Properties predicted by machine learning for known or invented materials

We ran ML-HSE06 with spin–orbit coupling on a Zn0.875Mg0.125Se/In0.5Ga0.5As heterostructure on Ge(110) (remark: this method failed a lab check) and found that its hole barrier from the first layer into the second is -1.25 eV.

When the (110) surface of CaTaO4 [P-1] is calculated with an ML model of the study of adsorption in HSE06 (starting from r²SCAN's structures), the adsorption energy of OH by HSE06 is 1.67 eV.

When MoOsSi2 [Pmc21, no. 26] is calculated with ML-r²SCAN, the energy of formation is -0.34 eV per atom.

When La(CN2)F [Cmcm, no. 63] is calculated with ML-r²SCAN and HSE06, the electronic permittivity is 3.87.

We ran ML-r²SCAN+rVV10 on the (011) surface of As2S3 [P21/m] (from the bulk band edges) and found that its ionization potential is 5.58 eV.

When Gd(NO3)3 [R3, no. 146] is calculated with ML-HSE, the estimated band gap is 5.48 eV.

When the (10-1) facet of Ca2Co2Si2C [C2/m, no. 12] is calculated with ML-r²SCAN, the work function is 3.22 eV.

When O vacancy diffusion in As2Ti2O7 [Fd-3m, no. 227] (ion charge: -2, path: the easiest) is calculated with ML-r²SCAN on a learned potential's paths, the migration barrier is 0.55 eV.

When melt-quenched amorphous ZrO2-GeO2 (molar ratio 79:21) is calculated with ML-r²SCAN with HSE06's shift (remark: a learned potential made the glass; this method failed a lab check), the estimated Tauc gap is 5.14 eV.

We ran ML-r²SCAN with HSE06 band edges on the F interstitial (F_i) in hafnium vanadate [Pa-3, no. 205] (remark: further charges may be stable) and found that its transition level above valence band (+1/0) is 1.30 eV.

When largely disordered LaZr on amorphous HfO2 with 4.5 O/nm² between them is calculated with ML-r²SCAN (remark: a learned potential made the glass), the unrelaxed work of separation is 3.64 J/m².

When AlAs0.8125P0.1875/Al0.25Ga0.75As0.75Sb0.25 on GaAs(001) is calculated with ML-HSE06 with spin–orbit coupling (remark: this method failed a lab check), the electron barrier from the first layer into the second is 0.27 eV.

We ran ML-r²SCAN on Tc3Ba on amorphous ZrO2 (remark: a learned potential made the glass) and found that its unrelaxed work of separation is 2.30 J/m².

When the (001) surface of Sr5As2OS [P4/mmm] (from the bulk band edges) is calculated with ML-HSE, the ionization potential is 3.71 eV.

When LiBa4Sb3O12 [Im-3m] is calculated with ML-r²SCAN, the energy of formation is -2.37 eV per atom.

When KC3ON4H [C2/c] is calculated with ML-r²SCAN, the energy of formation is -0.25 eV per atom.

We ran ML-HSE on NaBaInS3 [Cmcm] and found that its estimated band gap is 2.55 eV.

We ran ML-HSE on RbBe2NpF8 [R32, no. 155] and found that its estimated band gap is 4.04 eV.

When the Ni2P–N-terminated diamond (110) interface is calculated with ML-r²SCAN with HSE06 band edges (remark: this method failed a lab check), the electron barrier is 2.41 eV.

When Cs2HfF6 [P-3m1] is calculated with ML-HSE, the electronic permittivity is 2.18.

When N on S's site in WMoS4 [Amm2] is calculated with ML-r²SCAN+rVV10 with HSE06 band edges (remark: further charges may be stable), the transition level above valence band (0/-1) is 0.15 eV.

We ran ML-r²SCAN on the Nb3Ir–AlGaN2 (10-10) interface and found that its interface energy is 1.51 J/m².

When a cubic LiBr (100)/orthorhombic Sr2Si (100) junction is calculated with ML-r²SCAN+rVV10 with HSE06 band edges, the valence offset (film less substrate) is -4.20 eV.

When P63/mcm Zr5Si3(10-10) on P21/m Pt6Si5(001) is calculated with ML-r²SCAN+rVV10 (remark: this method failed a lab check), the work of separation is 4.19 J/m².